Estimates for ideal, clean interfaces

{"formula": "VRh₃(100)/Ti(101̄0)", "xc": "ML-estimated r2SCAN+rVV10", "work of separation [J/m²]": 5.4}
{"formula": "YGe(001)/Os(0001)", "xc": "ML-estimated r2SCAN+rVV10", "work of separation [J/m²]": 3.1}
{"formula": "NiSb(101̄1)/WN(101̄0)", "xc": "ML-estimated r2SCAN+rVV10", "work of separation [J/m²]": 1.8}
{"formula": "TiAl₃(001)/K(100)", "xc": "ML-estimated r2SCAN+rVV10", "work of separation [J/m²]": 0.9}
{"formula": "Cmcm ZrSi2(010) on Pm-3n Nb3Sn(100)", "xc": "ML-estimated r2SCAN+rVV10", "work of separation [J/m²]": 4.5}
{"formula": "P42/mnm NiF2(101) on I4/mmm Ca4As2O(101)", "xc": "ML-estimated r2SCAN+rVV10", "work of separation [J/m²]": 1.2}
{"formula": "Ni(111) on HfSi(111) (FeB structure)", "xc": "ML-estimated r2SCAN+rVV10", "remark": "this method has passed no lab check, and failed one on pairs that react", "work of separation [J/m²]": 3.9}
{"formula": "TiH₂(101)/CuAl(101̄)", "xc": "ML-estimated r2SCAN+rVV10", "work of separation [J/m²]": 1.9}
{"formula": "Imma SiB3(010) on R3m CsGeI3(11-20)", "xc": "ML-estimated r2SCAN+rVV10", "work of separation [J/m²]": 1.4}
{"formula": "Ti₃AlC(111)/ε-GaSe(0001)", "xc": "ML-estimated r2SCAN+rVV10", "remark": "this method failed a lab check: work of separation", "work of separation [J/m²]": 1.2}
{"formula": "In(101) on ReB2(10−10) (rhenium diboride structure)", "xc": "ML-estimated r2SCAN+rVV10", "remark": "this method has passed no lab check, and failed one on pairs that react", "work of separation [J/m²]": 2.5}
{"formula": "RuAl(110)–anti-CdI2-structured Ta₂C(011̄1) interface", "xc": "ML-estimated r2SCAN+rVV10", "remark": "this method has passed no lab check, and failed one on pairs that react", "work of separation [J/m²]": 4.3}
{"formula": "Cmcm ZrGe2(010) on R-3m Sr2NBr(10-11)", "xc": "ML-estimated r2SCAN+rVV10", "remark": "this method failed a lab check: work of separation", "work of separation [J/m²]": 0.8}
{"formula": "P6/mmm AlB2(10-12) on Imma Zn2SnO4(001) [spinel (100)]", "xc": "ML-estimated r2SCAN+rVV10", "remark": "this method failed a lab check: work of separation", "work of separation [J/m²]": 2.2}
{"formula": "Pnnm PtGe2(110) on P21/c Pt5Se4(001)", "xc": "ML-estimated r2SCAN+rVV10", "work of separation [J/m²]": 1.4}
{"formula": "Mo(110)–orthorhombic perovskite-structured SrSnO₃(001) interface", "xc": "ML-estimated r2SCAN+rVV10", "remark": "this method failed a lab check: a work of adhesion's change between two substrates", "work of separation [J/m²]": 3.4}
{"formula": "C2 Ni5Ge3(100) on Fm-3m Cu(110)", "xc": "ML-estimated r2SCAN+rVV10", "work of separation [J/m²]": 3.3}
{"formula": "R-3m Bi(01-15) on P63/mmc CaIn2P2(10-10)", "xc": "ML-estimated r2SCAN+rVV10", "remark": "this method failed a lab check: work of separation", "work of separation [J/m²]": 0.5}
{"formula": "Cu(111)–MnP-structured NiSi(210) interface", "xc": "ML-estimated r2SCAN+rVV10", "remark": "this method has passed no lab check, and failed one on pairs that react", "work of separation [J/m²]": 3.1}
{"formula": "YP(100)/Th(111)", "xc": "ML-estimated r2SCAN+rVV10", "work of separation [J/m²]": 1.6}
{"formula": "InN(101̄0)/MnO(100)", "xc": "ML-estimated r2SCAN+rVV10", "work of separation [J/m²]": 1.2}
{"formula": "YPt₃(100)/Ca(100)", "xc": "ML-estimated r2SCAN+rVV10", "work of separation [J/m²]": 3.6}
{"formula": "Cu(100)/Cu₃NbS₄(100)", "xc": "ML-estimated r2SCAN+rVV10", "remark": "this method failed a lab check: work of separation", "work of separation [J/m²]": 1.1}
{"formula": "Nb₂C(100)/ferroelectric orthorhombic ZrO₂(100)", "xc": "ML-estimated r2SCAN+rVV10", "remark": "this method failed a lab check: work of separation", "work of separation [J/m²]": 2.2}